Output of a DFT surrogate for real and hypothetical materials (not first-principles results)

[ML-r2SCAN+rVV10] Tl3ZnCl5 [I4/mcm]: effective mass of holes = 1.29 m_e
[ML-r2SCAN+rVV10] a-ZrLuOx (Zr:Lu = 56:44) (remark: a learned potential made the glass): energy of formation from the elements = -3.73 eV/atom
[ML-r2SCAN with hybrid band edges] GaN covered by amorphous Hf0.7B0.3O1.85 (remark: a learned potential made the glass; this method failed a lab check): conduction band step from GaN to Hf0.7B0.3O1.85 = 2.38 eV
[ML-r2SCAN with hybrid band edges] amorphous La0.5Sn0.5O1.5N0.17 on 4H-SiC (remark: a learned potential made the glass; this method failed a lab check): conduction band step from 4H-SiC to La0.5Sn0.5O1.5N0.17 = -0.94 eV
[ML-r2SCAN] Y7Sb2S2 [Imm2]: formation energy = -1.31 eV/atom
[ML-r2SCAN+rVV10 with HSE06 band edges] Pm-3m PrMg(110) on I41/a BaAu2O4(112) (remark: this method failed a lab check; 4f levels left out): n-type barrier height = 0.88 eV
[ML-r2SCAN with HSE06 band edges] SrCN2 [R-3m], N-site Si (SiN) (remark: further charges may be stable): ε(0/−) − Ev = 2.60 eV
[ML-r2SCAN] Na5GeAs3 [P21/c], (100) surface, from the bulk band edges: ionization energy = 3.14 eV